Machine-learning estimates, not calculations

Within surrogate HSE06, W on Hf's site next to interstitial Na in monoclinic HfO2 (space group P21/c) (remark: shallow levels aren't counted) is found to have an energy of the -2/-3 transition above the valence band top of 5.55 eV.
A complex of a Se_N substitution and substitutional Y on the Al sublattice in wurtzite AlN (space group P63mc) was studied in ML-HSE06 (remark: shallow levels aren't counted), where its energy of the +1/0 transition above the valence band top equals 5.03 eV.
Within surrogate HSE06, a complex of a single N interstitial and S on the Si sublattice at nearest-neighbour separation in 4H-SiC (remark: shallow levels aren't counted) is found to have a transition level above valence band (0/-1) of 2.71 eV.
The As monovacancy paired with an interstitial K atom at nearest-neighbour distance in c-BAs was studied in estimated HSE06 (remark: shallow levels aren't counted), where its +2/+1 level relative to the VBM equals 0.19 eV.
Sodium at a gallium site paired with strontium replacing a gallium atom in wurtzite GaN was studied in surrogate HSE06 (remark: shallow levels aren't counted), where its +1/0 level relative to the VBM equals 0.42 eV.
Within ML-predicted HSE06, a nearest-neighbor pair of Zn replacing an In atom and Ca at an In site in bixbyite In2O3 (space group Ia-3) (remark: shallow levels aren't counted) is found to have a 0/-1 ionization level above the VBM of 1.35 eV.
Cl at an interstitial site as a nearest neighbour of substitutional F on the Si site in diamond cubic Si (space group Fd-3m) was studied in surrogate HSE06 (remark: shallow levels aren't counted), where its location of ε(+2/+1) above the valence band edge equals 0.26 eV.
A nearest-neighbor pair of a Te_O substitution and a Si_Ga substitution in beta-Ga2O3 (space group C2/m) was studied in ML-estimated HSE06 (remark: shallow levels aren't counted), where its E(+7/+5) − E_VBM equals 0.26 eV.
The Sr_La-Y_La complex in rhombohedral LaAlO3 was studied in ML-estimated HSE06 (remark: shallow levels aren't counted), where its ε(+1/0) − E_V equals 0.28 eV.
The Te_O-V_O pair in sapphire (Al2O3) was studied in ML-predicted HSE06 (remark: shallow levels aren't counted), where its +3/+2 level relative to the VBM equals 1.16 eV.
Be on Si's site next to P on Si's site in alpha-quartz SiO2 was studied in ML-estimated HSE06 (remark: shallow levels aren't counted), where its 0/-1 level, VBM-referenced equals 2.08 eV.
Within ML-predicted HSE06, a complex of Co replacing a C atom and substitutional S on the C sublattice in C (space group Fd-3m) (remark: shallow levels aren't counted) is found to have a transition level above valence band (+2/+1) of 0.23 eV.